Estimated by a model fitted to DFT

- Na(110) deposited on rock salt-type NbC(110): ML-r2SCAN+rVV10 (remark: this method has passed no lab check, and failed one on pairs that react) work of interfacial separation per unit area 1.66 J/m2
- P42/n Zr3Ge(100) on C2/m Al2O3(100): ML-r2SCAN+rVV10 (remark: this method failed a lab check: work of separation) interface separation energy 1.01 J/m2
- tetragonal ZrO2(100) on top of cubic TbNiSb(110): ML-r2SCAN+rVV10 interface separation energy 1.61 J/m2
- P6/mmm CoSn(0001) on Fd-3m PrMg2(100): ML-r2SCAN+rVV10 interface separation energy 3.01 J/m2
- Pm-3m TmIn3(100) on 4H SiC(0001)A: ML-r2SCAN+rVV10 (remark: this method failed a lab check: work of separation) interface separation energy 3.37 J/m2
- Tl(0001) deposited on N-terminated ε-Fe2N-type Ta2N(−12−11): ML-r2SCAN+rVV10 (remark: this method has passed no lab check, and failed one on pairs that react) work of interfacial separation per unit area 1.37 J/m2
- cubic ScRh3(111) on top of tetragonal CuAl2(211): ML-r2SCAN+rVV10 interface separation energy 4.14 J/m2
- orthorhombic Ti6Ge5(010) on top of hexagonal Ti3SiC2(0001): ML-r2SCAN+rVV10 interface separation energy 3.97 J/m2